Estimates for ideal, clean interfaces

Calculations on tetragonal MoSi2(110) with a ζ-Fe2N-type W2C(010) overlayer with surrogate r2SCAN+rVV10 yield a work of separation of 4.59 J/m².
Calculations on cubic Tl2PtCl6(111) with an orthorhombic PtGe(011) overlayer with surrogate r2SCAN+rVV10 (remark: this method failed a lab check: work of separation) yield a work of separation of 0.6 J/m².
Calculations on Mn5Si3-type Ti5Si3(10-10) with a hexagonal MnBi(10-10) overlayer with surrogate r2SCAN+rVV10 yield a work of separation of 2.36 J/m².
With surrogate r2SCAN+rVV10, we obtain for P-3m1 Cs2PtC2(10-10) on Fd-3m ZnCr2O4(111) a work of separation of 0.82 J/m².
With surrogate r2SCAN+rVV10, we obtain for trigonal Ni2In3(01-11) with a CaCu5-type YCo5(11-21) overlayer a work of separation of 2.8 J/m².
With surrogate r2SCAN+rVV10, we obtain for cubic HfW2(111) with a fcc Cu(100) overlayer a work of separation of 4.16 J/m².
Calculations on cubic PbSe(100) with a cubic ErSb(100) overlayer with surrogate r2SCAN+rVV10 (remark: this method failed a lab check: work of separation) yield a work of separation of 1.09 J/m².
Calculations on monoclinic MgGeO3(110) with a rhombohedral ScAlCO(10-11) overlayer with surrogate r2SCAN+rVV10 yield a work of separation of 1.37 J/m².
Calculations on marcasite-type NiSb2(110) with an orthorhombic YGe3(010) overlayer with surrogate r2SCAN+rVV10 yield a work of separation of 2.48 J/m².
With surrogate r2SCAN+rVV10, we obtain for NaCl-type LiI(100) with a cubic CoO(100) overlayer a work of separation of 0.39 J/m².
Calculations on CrB-type TaB(001) with a trigonal PtSe2(0001) overlayer with surrogate r2SCAN+rVV10 yield a work of separation of 1.68 J/m².
Calculations on B2 PrCd(110) with a rhombohedral Sb(0001) overlayer with surrogate r2SCAN+rVV10 yield a work of separation of 1.2 J/m².
Calculations on F-43m CdTe(100) on F-43m ScPdSb(110) with surrogate r2SCAN+rVV10 yield a work of separation of 1.23 J/m².
Calculations on orthorhombic CrB(111) with a cubic ScAl3(100) overlayer with surrogate r2SCAN+rVV10 yield a work of separation of 3.33 J/m².
Calculations on P63/mcm Ti5Si3(0001) on Fm-3m Ir(111) with surrogate r2SCAN+rVV10 yield a work of separation of 5.21 J/m².
With surrogate r2SCAN+rVV10, we obtain for cubic HfRu(100) with an orthorhombic Ag3Sn(100) overlayer a work of separation of 2.97 J/m².
Calculations on face-centered cubic Rh(111) with a hexagonal Re(10-11) overlayer with surrogate r2SCAN+rVV10 yield a work of separation of 5.65 J/m².
Calculations on Ce(001)/Pd2Si(0001) (Fe2P structure) with surrogate r2SCAN+rVV10 (remark: this method has passed no lab check, and failed one on pairs that react) yield a work of separation of 3.25 J/m².
Calculations on rhombohedral RbTmO2(10-14) with a trigonal La2O3(0001) overlayer with surrogate r2SCAN+rVV10 yield a work of separation of 0.93 J/m².
Calculations on Sr(001)/Ni2B(101) (CuAl2 structure) with surrogate r2SCAN+rVV10 (remark: this method has passed no lab check, and failed one on pairs that react) yield a work of separation of 2.34 J/m².
With surrogate r2SCAN+rVV10, we obtain for Au(001)/V2C(110) (ζ-Fe2N structure) (remark: this method has passed no lab check, and failed one on pairs that react) a work of separation of 3.45 J/m².
With surrogate r2SCAN+rVV10, we obtain for I4/mmm MoSi2(101) on I4/mmm HfH2(101) a work of separation of 2.91 J/m².
With surrogate r2SCAN+rVV10, we obtain for cubic Nb3Pt(100) with a B1 LaBi(100) overlayer a work of separation of 2.14 J/m².
With surrogate r2SCAN+rVV10, we obtain for Cu3Au-type HfIr3(100) with a Pu2C3-type Y2C3(100) overlayer a work of separation of 3.92 J/m².